Zr(0001) on NiGe(011) (MnP structure) | ML-r²SCAN+rVV10 (remark: this method failed a lab check) | work of separation: 3.56 J/m²
Pt(001) on WO2(100) (tugarinovite structure) | ML-r²SCAN+rVV10 (remark: this method failed a lab check) | work of separation: 2.22 J/m²
CuPd(110) bonded to VN(110) | ML-r²SCAN+rVV10 (remark: this method failed a lab check) | work of separation: 3.11 J/m²
Rh(001) on CaTiO3(001) (orthorhombic perovskite structure) | ML-r²SCAN+rVV10 (remark: this method failed a lab check) | work of separation: 1.52 J/m²
Bi(0001) on CoSi2(110) (fluorite structure) | ML-r²SCAN+rVV10 (remark: this method failed a lab check) | work of separation: 1.10 J/m²
RuAl(110) bonded to CaWO4(112) | ML-r²SCAN+rVV10 (remark: this method failed a lab check) | work of separation: 0.83 J/m²
La(111) bonded to SrHfO3(001) | ML-r²SCAN+rVV10 (remark: this method failed a lab check) | work of separation: 1.54 J/m²
Pb(111) on N-ended Ta2N(11−21) (ε-Fe2N structure) | ML-r²SCAN+rVV10 (remark: this method failed a lab check) | work of separation: 0.98 J/m²
CuZn(110) bonded to ScPO4(100) | ML-r²SCAN+rVV10 (remark: this method failed a lab check) | work of separation: 0.55 J/m²
NiAl(110) bonded to Mo2C(111) | ML-r²SCAN+rVV10 (remark: this method failed a lab check) | work of separation: 3.02 J/m²
Nb(110) bonded to CoSi(110) | ML-r²SCAN+rVV10 (remark: this method failed a lab check) | work of separation: 4.10 J/m²
Pb(111) bonded to YAlO3(100) | ML-r²SCAN+rVV10 (remark: this method failed a lab check) | work of separation: 0.59 J/m²
Ga(010) bonded to B-terminated W2B(001) | ML-r²SCAN+rVV10 (remark: this method failed a lab check) | work of separation: 2.55 J/m²
In(101) bonded to β-gallia-type Ga2O3(100) | ML-r²SCAN+rVV10 (remark: this method failed a lab check) | work of separation: 0.47 J/m²
RuAl(110) on Pt2Si(100) (ThH2 structure) | ML-r²SCAN+rVV10 (remark: this method failed a lab check) | work of separation: 3.73 J/m²
Cu(001) bonded to B-terminated MgB2(0001) | ML-r²SCAN+rVV10 (remark: this method failed a lab check) | work of separation: 4.26 J/m²
Cu(111) bonded to HfC(001) | ML-r²SCAN+rVV10 (remark: this method failed a lab check) | work of separation: 2.50 J/m²
CoAl(110) on Ta2Si(112) (CuAl2 structure) | ML-r²SCAN+rVV10 (remark: this method failed a lab check) | work of separation: 3.91 J/m²
Pd(111) bonded to Ti2N(111) | ML-r²SCAN+rVV10 (remark: this method failed a lab check) | work of separation: 3.96 J/m²
CuPd(110) bonded to Nb-terminated NbB2(0001) | ML-r²SCAN+rVV10 (remark: this method failed a lab check) | work of separation: 4.78 J/m²
Pb(111) bonded to Mo-terminated Mo3Si(001) | ML-r²SCAN+rVV10 (remark: this method failed a lab check) | work of separation: 2.02 J/m²
Ga(010) on K-ended KMgF3(001) (cubic perovskite structure) | ML-r²SCAN+rVV10 (remark: this method failed a lab check) | work of separation: 0.19 J/m²
CuAu(101) bonded to ZrN(001) | ML-r²SCAN+rVV10 (remark: this method failed a lab check) | work of separation: 2.35 J/m²
Re(0001) bonded to V-terminated VB2(0001) | ML-r²SCAN+rVV10 (remark: this method failed a lab check) | work of separation: 5.88 J/m²
Al3Sc(111) bonded to corundum-type In2O3(0001) | ML-r²SCAN+rVV10 (remark: this method failed a lab check) | work of separation: 1.70 J/m²
Ir(001) bonded to BaF2(110) | ML-r²SCAN+rVV10 (remark: this method failed a lab check) | work of separation: 0.56 J/m²
CuAu(101) bonded to Sn-terminated Zr2SnC(0001) | ML-r²SCAN+rVV10 (remark: this method failed a lab check) | work of separation: 2.37 J/m²
Pd(111) bonded to CoSi(110) | ML-r²SCAN+rVV10 (remark: this method failed a lab check) | work of separation: 3.85 J/m²
NiAl(110) bonded to Sr-terminated SrSnO3(010) | ML-r²SCAN+rVV10 (remark: this method failed a lab check) | work of separation: 1.01 J/m²
TiN(001) bonded to layered boron nitride-type BN(0001) | ML-r²SCAN+rVV10 (remark: this method failed a lab check) | work of separation: 0.42 J/m²
Sc(0001) bonded to InTaO4(010) | ML-r²SCAN+rVV10 (remark: this method failed a lab check) | work of separation: 3.71 J/m²
Re(0001) on TiSi2(010) (C54 structure) | ML-r²SCAN+rVV10 (remark: this method failed a lab check) | work of separation: 4.31 J/m²